Surrogate-model predictions

When the 1NN complex of the F_i defect with Nb substituting for Hf in baddeleyite-type HfO2 is calculated with ML-predicted HSE06, the binding energy at E_F = the conduction band's bottom is -0.03 eV.
We ran ML-predicted HSE06 on a single Cu interstitial as a nearest neighbour of Fe on the Al sublattice in alpha-Al2O3 (R-3c) and found that its defect-pair binding energy for Fe_Al(-2) + Cu_i(+1) → Fe_Al–Cu_i(-1) is 2 eV.